Machine-learning estimates, not calculations

LaGa2 (10-11) [P6/mmm]/Ni3Sn4 (001) [C2/m]; ML-r2SCAN+rVV10; ideal work of separation (W_sep) 1.86 J/m^2
TiO (001) [C2/m]/Ni2Si (100) [Pnma]; ML-r2SCAN+rVV10; ideal work of separation (W_sep) 2.73 J/m^2